These calculated values have been blurred a little, so none is exact.

Within approximate DFT (r2SCAN), the metastable ε(+1/0) − E_v for a F–F defect pair (F(O)–F(O)) in α-aluminum(III) oxide (R-3c) comes to 5.11 eV.
Question: For a La–N defect pair (La(Hf)–N(O)) in HfZrO4 (hafnium zirconate) (Pc, an ordered alloy), what is the minimum computed energy of the pair at 4.54 Å relative to the pair at its shortest separation (total charge -2) in approximate DFT (r2SCAN)? Answer: about -0.1 eV.
The approximate hybrid DFT (HSE06) pairing energy (neutral pair from neutral constituents, > 0 is attractive) for a Be–vacancy defect pair (Be(In)–Vac(P)) in ZB indium monophosphide is about 1.75 eV.
The approximate hybrid DFT (HSE06) functional places the pairing energy (neutral pair from neutral constituents, > 0 is attractive) for Hf on In's site next to interstitial F in bixbyite In2O3 (Ia-3) (remark: Hf_In–F_i can rearrange into a lower defect; F_i can rearrange into a lower defect) at about 2.42 eV.
With approximate DFT (r2SCAN), the pairing energy ((F(O)-Zn(Ga))^{0} formed from F(O)^{+1} + Zn(Ga)^{-1}, > 0 is attractive) for a F–Zn defect pair (F(O)–Zn(Ga)) in monoclinic gallium sesquioxide is about 1.09 eV.
For Sb on Si's site next to Te on Si's site in diamond cubic Si (Fd-3m), we find the approximate hybrid DFT (HSE06) pairing energy (neutral pair from neutral constituents, > 0 is attractive) to be about 0.2 eV.
Checked the approximate hybrid DFT (HSE06) E(solute at interface) − E(solute in bulk GaSb) for InAs on (001) GaSb with Se substitution for Sb at the interface (1.33×10¹⁴ per cm²) and got about -0.2 eV.
This section concerns P in place of As at the interface of Al0.5Ga0.5As on GaAs(001) (0.78×10¹⁴ per cm²), whose E(solute at interface) − E(solute in bulk GaAs) in approximate DFT (r2SCAN) is about 0.00 eV.
We consider N on O's site next to Sc on Hf's site in HfO2 (Pca21), for which the approximate DFT (r2SCAN) ε(+3/+2) − E_v is 0.88 eV.
Using approximate r²SCAN+rVV10 with HSE06 band edges, we find that the band offset VBM(YOF) − VBM(ScAlN2) for yttrium oxyfluoride (0001) [R-3m] deposited on ScAlN2(010) [Pmc21] [wurtzite (10-10)] is about -3.27 eV.
The approximate HSE06+SOC prediction for the band offset VBM(In0.4375Al0.5625As0.375P0.625) − VBM(Al0.6875Ga0.3125As) of the In0.4375Al0.5625As0.375P0.625–Ga0.3125Al0.6875As heterointerface (substrate: GaAs(110)) is about -0.15 eV.
Approximate PBE0 predicts the pairing energy ((O(i)-O(i))^{-4} formed from O(i)^{-2} + O(i)^{-2}, > 0 is attractive) for an O–O defect pair (O(i)–O(i)) in β-gallium sesquioxide (C2/m) (remark: O_i–O_i(-4) may not be converged) to be 0.29 eV.
